Approximate values: calculated results with some random noise added.

Our approximate DFT (r2SCAN) estimate of the change in the band offsets of In<sub>0.5</sub>Al<sub>0.5</sub>As relative to In<sub>0.5</sub>Ga<sub>0.5</sub>As for an interfacial B impurity occupying the Al, Ga or In site in the In<sub>0.5</sub>Al<sub>0.5</sub>As-on-In<sub>0.5</sub>Ga<sub>0.5</sub>As(001) heterostructure (0.72×10¹⁴/cm²) is -0.02 eV.
Property: E<sub>seg</sub> (bulk → site); system: the Ga-doped a-Ti<sub>0.50</sub>(Si,Ge)0.50/Si<sub>0.5</sub>Ge<sub>0.5</sub> junction (dopant in place of Ge at film site 1, adjacent to 5 Ti and 1 Ge, sample 13); approximate r2SCAN (VASP, unrelaxed, k points: 2) value: -0.6 eV.
In this work, the ΔG<sub>seg</sub> (bulk → GB) for Ag with Mg in solid solution (750 K) at the approximate DFT (r2SCAN) level is about -0.18 eV.
The approximate hybrid DFT (HSE06) result for the metastable E<sub>c</sub> − ε(0/-1) of Al on La's site next to Zr on La's site in hexagonal La2O3 (P-3m1) is about 0.63 eV.
For a system consisting of a Σ13(510) molybdenum grain boundary with sulfur replacing the host atom at the large-volume site, the approximate r2SCAN (VASP, on a learned potential's structure, coarse mesh, grain ang: 14, relaxed ang: 10) average segregation energy per defect is about -1.19 eV.
Approximate r2SCAN+rVV10 separation work for a ScSi(111)/ZnSe<sub>2</sub>(110) junction (remark: this method failed a lab check: work of separation): about 2.60 J m-2.
